compound; space group; theory; plasma frequency [eV]
MgAu3Nb2 intermetallic; No. 12; ML-r2SCAN; 4.04
Sc5Fe2Ag; I4/mcm; ML-r2SCAN; 1.95
Rh5Fe4Al intermetallic; No. 123; ML-r2SCAN; 4.16
MoTlP; Pnma; ML-r2SCAN; 2.85